# Estimates from a network trained on simulations

With an ML model of a dielectric-dependent hybrid + spin-orbit coupling, we obtain for SrHf0.75Ti0.25O3/LaScO3 on Ba0.5Sr0.5TiO3(001) (remark: this method failed a lab check) a conduction-band edge of LaScO3 above that of SrHf0.75Ti0.25O3 of 1.58 eV.